Estimates from a network trained on simulations for known or invented materials (not first-principles results).

crystal & space group & method & electronic polarisability [Å³ per formula unit] \\
\hline
CuNiCr₂O₈ & C2/m & ML-HSE & 18.6 \\